Estimates, from a fitted model

Columns: ML-estimated Young's modulus [GPa]; ML-estimated bulk modulus [GPa]; ML-estimated atomic volume Ω [Å³]; ML-estimated formation enthalpy per atom [eV/atom]; ML-estimated hardness [GPa]
VCo5, 236 190 11.29 -0.08 2.97
Hf0.97In0.03, 141 110 22.3 -0.09 2.19
LiAgGe, 75 67 16.46 -0.21 2.80
Zr4Co3.8Ni0.2Si7 [I4/mmm], 268 170 14.37 -0.81 12.3
Nd2Mn24Co3Sb18Pt3, 97 72 19.79 -0.36 3.56
RuP12Fe4, 330 160 13.51 -0.50 12.2
Nb1.3Al1.7, 234 150 16.48 -0.40 9.1
SN2O6, 16.1 10 13.95 -0.45 1.03